Surrogate-model predictions

## GaN (gallium nitride), defect pair of a substitutional Mn impurity at the Ga site and a substitutional P impurity at the N site
estimated DFT-HSE06 results
binding energy (positive if they attract) (Mn_Ga(+2) + P_N(0) → Mn_Ga–P_N(+2)): 0.84 eV

## CaF₂ (calcium fluoride) (Fm3̄m), defect pair of a substitutional Se impurity at the F site and Li at an interstitial site
ML-predicted DFT-HSE06 results
binding energy (positive if they attract) (Se_F(-1) + Li_i(+1) → Se_F–Li_i(0)): 1.02 eV

## 3C-silicon carbide, defect pair of a substitutional Ag impurity at the Si site and a substitutional Al impurity at the Si site
ML-DFT-HSE06 results
binding energy (positive if they attract) (Fermi level at the valence band's top): 0.25 eV

## zircon-type hafnium silicate, defect pair of a substitutional Mo impurity at the Si site and interstitial O
ML-DFT-HSE06 results
binding energy (positive if they attract) (Mo_Si(+1) + O_i(-2) → Mo_Si–O_i(-1)): 1.86 eV

## molybdenite (molybdenum disulfide) (P6₃/mmc), defect pair of a substitutional La impurity at the Mo site and a substitutional Se impurity at the S site
ML-DFT-HSE06 results
binding energy (positive if they attract) (La_Mo(-1) + Se_S(0) → La_Mo–Se_S(-1)): -0.1 eV

## hexagonal boron nitride, defect pair of C at an interstitial site and Li at an interstitial site
ML-DFT-HSE06 results
binding energy (positive if they attract) (Fermi level at mid-gap): 1.39 eV

## wurtzite ZnO (P63mc), Zr on Zn's site next to Zr on Zn's site
ML-estimated DFT-HSE06 results
binding energy (positive if they attract) (between neutral defects): -0.75 eV

## GaSb (gallium antimonide), defect pair of a substitutional Be impurity at the Ga site and a substitutional P impurity at the Ga site
ML-estimated DFT-HSE06 results
binding energy (positive if they attract) (Fermi level at mid-gap): 0.4 eV

## wurtzite beryllium oxide, defect pair of a substitutional Ti impurity at the Be site and K at an interstitial site
estimated DFT-HSE06 results
binding energy (positive if they attract) (Ti_Be(-1) + K_i(-1) → Ti_Be–K_i(-2)): 2.72 eV

## monoclinic hafnium oxide, defect pair of a substitutional W impurity at the Hf site and Li at an interstitial site
ML-DFT-HSE06 results
binding energy (positive if they attract) (W_Hf(+1) + Li_i(+1) → W_Hf–Li_i(+2)): -0.05 eV

## bixbyite indium oxide, defect pair of a substitutional Ni impurity at the In site and an In monovacancy
ML-predicted DFT-HSE06 results
binding energy (positive if they attract) (Ni_In(-1) + v_In(-3) → Ni_In–v_In(-4)): -0.88 eV

## ordered Hf₀.₅Zr₀.₅O₂ (Pc), defect pair of a substitutional N impurity at the O site and a substitutional Zn impurity at the Hf site, ordered alloy
estimated DFT-HSE06 results
binding energy (positive if they attract) (N_O(+1) + Zn_Hf(-2) → N_O–Zn_Hf(-1)): 1.04 eV

## cubic yttrium oxide (Ia3̄), defect pair of a substitutional Ca impurity at the Y site and a substitutional Na impurity at the Y site
surrogate DFT-HSE06 results
binding energy (positive if they attract) (Fermi level at mid-gap): -0.49 eV

## sphalerite (zinc sulfide), defect pair of a substitutional As impurity at the S site and a substitutional Y impurity at the Zn site
ML-predicted DFT-HSE06 results
binding energy (positive if they attract) (As_S(+1) + Y_Zn(+1) → As_S–Y_Zn(+2)): -0.14 eV

## 2H-tungsten diselenide, defect pair of a substitutional Al impurity at the W site and a substitutional F impurity at the Se site
ML-DFT-HSE06 results
binding energy (positive if they attract) (Fermi level at the conduction band's bottom): 1.38 eV

## Si (silicon), defect pair of substitutional Pd and substitutional Se
ML-estimated DFT-HSE06 results
binding energy (positive if they attract) (between neutral defects): 1.53 eV

## rutile tin dioxide (P4₂/mnm), defect pair of a substitutional In impurity at the Sn site and a substitutional P impurity at the O site
ML-predicted DFT-HSE06 results
binding energy (positive if they attract) (between neutral defects): 2.1 eV

## theta-Al2O3 (C2/m), Si on Al's site next to Si on O's site
ML-estimated DFT-HSE06 results
binding energy (positive if they attract) (Si_Al(+1) + Si_O(+2) → Si_Al–Si_O(+3)): -0.28 eV

## zinc-blende CdTe (F-43m), interstitial Be next to interstitial Cl
ML-predicted DFT-HSE06 results
binding energy (positive if they attract) (Be_i(+2) + Cl_i(-1) → Be_i–Cl_i(+1)): 0.93 eV

## rhombohedral lanthanum aluminate (R3̄c), defect pair of a substitutional P impurity at the La site and a substitutional Si impurity at the La site
ML-predicted DFT-HSE06 results
binding energy (positive if they attract) (between neutral defects): 1.5 eV

## cubic diamond (carbon), defect pair of substitutional Mg and Na at an interstitial site
estimated DFT-HSE06 results
binding energy (positive if they attract) (Mg_C(-2) + Na_i(+1) → Mg_C–Na_i(-1)): 3.44 eV

## tetragonal strontium titanate (I4/mcm), defect pair of a substitutional Hf impurity at the Sr site and a substitutional Na impurity at the Sr site
surrogate DFT-HSE06 results
binding energy (positive if they attract) (Hf_Sr(+2) + Na_Sr(-1) → Hf_Sr–Na_Sr(+1)): 0.02 eV

## alpha-quartz GeO2 (P3121), La on Ge's site next to Li on Ge's site
ML-estimated DFT-HSE06 results
binding energy (positive if they attract) (La_Ge(-1) + Li_Ge(-3) → La_Ge–Li_Ge(-4)): -1.29 eV

## monoclinic ZrO2 (P21/c), vacancy of O next to interstitial Li
estimated DFT-HSE06 results
binding energy (positive if they attract) (v_O(-1) + Li_i(+1) → v_O–Li_i(0)): 1.06 eV